Neural-network predictions (not simulated directly).

Task: estimate the ML-DFT (r2SCAN) result for Zn3Al on an amorphous Al2O3 substrate, with 2 O/nm² at the interface (remark: a learned potential made the glass; this method failed a lab check).
Answer: effective metal work function 4.02 eV

Task: estimate the ML-r²SCAN+rVV10 result for Sn3Cd2Se8 in C2/m.
Answer: incompressibility 45.4 GPa

Task: estimate the ML-r²SCAN+rVV10 with HSE06 band edges result for rhombohedral BaGeF6(11-20) on an orthorhombic SiSe2(010) substrate.
Answer: valence band offset E_v(BaGeF6) − E_v(SiSe2) -4.29 eV

Task: estimate the ML-DFT (r2SCAN) result for Yb4YAl3Ag8O16 in R-3m.
Answer: incompressibility 138 GPa

Q: What does ML-DFT (r2SCAN) give for the (100) surface of Hg3MgCa in P21/m?
A: The vacuum work function is 3.64 eV.

Q: What does ML-hybrid DFT (HSE06) give for Hf3BeSnO9 in P3?
A: The estimated bandgap is 5.59 eV.

Task: estimate the ML-r²SCAN+rVV10 result for the (0001) surface of KNpCl6 in R-3 (from the bulk band edges).
Answer: VBM depth below vacuum 7.25 eV

Q: What does ML-DFT (r2SCAN) give for the (100) surface of IrAl8Ga3O18 in P21/m?
A: The specific surface energy is 1.33 J/m2.

Q: What does ML-DFT (r2SCAN) give for Ru2CdO5 in P21/c?
A: The estimated bandgap is 0.06 eV.

Q: What does ML-r²SCAN+rVV10 give for cubic SrCl2(111)/rhombohedral CaCO3(10-14) (remark: this method failed a lab check)?
A: The ideal work of separation (W_sep) is 0.58 J/m2.

Task: estimate the ML-r²SCAN with HSE06 band edges result for a Cl substitutional on O (Cl_{O}) in C10H6AgNO2 in C2/c (remark: further charges may be stable).
Answer: transition level ε(+/0) measured from the VBM 1.26 eV

Task: estimate the ML-r²SCAN+U and HSE06 result for CoLi2O2 in Ibca.
Answer: high-frequency relative permittivity 3.36